Estimates, from a fitted model

Table. ML-estimated band gap [electron volts].
Ta₂S₄PdSe₂ 0.76
W₂CuI₂O₁₂ 2.50
K₂TeMoO₆ 3.69
Pb₀.₀₂Cd₀.₉₈F₂ 6.81
Ba₂.₉₄Cs₀.₀₆Ta₂Se₉ 1.61
Li₂ZrN₁.₉₄Si₀.₀₆ 2.38
C₄Br₄O 2.59
Cu₃TiNaTe₄ 1.30
Lu0.91Dy0.09VO4 3.74
Cs2AgBi0.6Sb0.4Br6 2.15
CuIn₀.₉Al₀.₁Se₂ 1.11
Eu₀.₀₃Mg₀.₉₇CdTe₂ 2.37
BP₀.₁N₀.₉ 4.62
Co0.5As3Rh0.5 0.39
Ru₂CSeBr₂O₁₂ 1.92
KGe₂NdO₆ 4.58
AgGa0.8In0.2Te2 1.22
SnBi₃.₁₆Cr₀.₈₄Te₇ 0.11
Al₁.₉₉Fe₀.₀₁Te₃ 1.86
Ge₀.₇Si₀.₃S₂ 3.46
MoTiZrCa₂O₈ 1.54
KTa₀.₈₆Sb₀.₁₄O₃ 3.64
RbPbBr₀.₆₁Cl₂.₃₉ 3.02
Rb₀.₆Na₀.₄HgAsSe₃ 1.89